| crystal | symmetry | system | functional | change in total cell magnetization due to one vacancy [μB] |
|---|---|---|---|---|
| K$_7$SbSe$_2$ | Ibam | neutral Se vacancy | ML-r2SCANh | 0.003 |
| GaTaO4 | I41/a | neutral O vacancy | ML-PBE0 | 0.001 |
| Zr$_3$Al$_3$N | Fd$\bar{3}$m | neutral N vacancy | ML-r²SCAN | 0.000 |
| Ag$_2$CuSnTe$_4$ | I$\bar{4}$2m | neutral Ag vacancy | ML-r2SCAN+rVV10 | 0.000 |
| Sn3SSe2 | P3m1 | neutral S vacancy | ML-r2SCAN+rVV10 | 0.001 |
| Zr$_3$AsN | Cmcm | neutral N vacancy | ML-r²SCAN | -0.003 |
| Cu$_2$PbGeS$_4$ | I$\bar{4}$ | neutral Cu vacancy | ML-r²SCAN | 0.001 |
| CrMn$_2$Pd | P4/mmm | neutral Cr vacancy | ML-r2SCAN+rVV10 | 2.843 |
| MnMg$_4$ | Im$\bar{3}$m | neutral Mn vacancy | ML-r²SCAN | 3.122 |
| Li2TiSe3 | C2/m | neutral Se vacancy | ML-r2SCAN+rVV10 | 0.229 |
| Bi2GeO5 | Cmc21 | neutral O vacancy | ML-r²SCAN | -0.003 |
| Mg$_2$LaAgAsCl$_5$ | P$\bar{3}$m1 | neutral Cl vacancy | ML-r2SCAN+rVV10 | 0.976 |
| InMoPd2 | P-6m2 | neutral Pd vacancy | ML-r²SCAN | 0.000 |
| Na3AlHfO5 | Cm | neutral O vacancy | ML-r²SCAN | -0.003 |
| Hf$_3$TaN$_4$ | Pm$\bar{3}$m | neutral N vacancy | ML-r²SCAN | -0.004 |
| Hf$_4$Ti$_3$N$_8$ | C2/m | neutral N vacancy | ML-r²SCAN | 0.000 |